Estimated by a model fitted to DFT

Calculations on diffusion of silicon-site germanium via silicon vacancies in fluorite-type nickel disilicide with ML-predicted r2SCAN yield a migration barrier of 1.59 eV.
With ML-estimated HSE06, we obtain for Al migration by the interstitial mechanism in ZnTe [F-43m] (zinc-blende, charge +3) a migration barrier of 1.1 eV.
Calculations on Ge migration by the interstitial mechanism in AlAs [F-43m] (zinc-blende, charge 0) with estimated r2SCAN yield a migration barrier of 0.94 eV.
Calculations on diffusion of interstitial cobalt in orthorhombic yttrium fluoride (q = +2) with estimated HSE06 yield a migration barrier of 1.74 eV.
Calculations on diffusion of interstitial platinum in indium phosphide (q = 0) with estimated r2SCAN yield a migration barrier of 0.74 eV.
Calculations on vanadium migration by the interstitial mechanism in ZrSiO4 [I41/amd] (zircon-type, charge +3) with surrogate r2SCAN yield a migration barrier of 0.59 eV.
Calculations on S migration by the interstitial mechanism in Cu2O [Pn-3m] (cuprite, charge +2) with estimated r2SCAN yield a migration barrier of 0.71 eV.
With estimated r2SCAN, we obtain for Cr migration by the interstitial mechanism in SnO2 [P42/mnm] (rutile, charge +4) a migration barrier of 1.1 eV.
With surrogate r2SCAN, we obtain for O migration by the interstitial mechanism in GaAs [F-43m] (zinc-blende, charge 0) a migration barrier of 1.94 eV.
Calculations on diffusion of gallium-site tungsten via gallium vacancies in gallium nitride (q = -3) with ML-estimated HSE06 yield a migration barrier of 2.53 eV.
With surrogate r2SCAN, we obtain for diffusion of interstitial tungsten in 3C-silicon carbide (q = +6) a migration barrier of 3.69 eV.
With ML-r2SCAN, we obtain for diffusion of interstitial tantalum in zinc selenide (q = 0) a migration barrier of 1.21 eV.
Calculations on diffusion of silicon-site tin via silicon vacancies in silicon (q = +1) with ML-r2SCAN yield a migration barrier of 1.66 eV.
With ML-predicted r2SCAN, we obtain for C migration by the interstitial mechanism in Si3N4 [P63/m] (β-phase, charge +2) a migration barrier of 0.99 eV.
With ML-predicted HSE06, we obtain for diffusion of oxygen-site phosphorus via oxygen vacancies in α-quartz silica (q = +3) a migration barrier of 3.5 eV.
Calculations on diffusion of interstitial zirconium in θ-alumina (q = 0) with ML-predicted r2SCAN yield a migration barrier of 0.92 eV.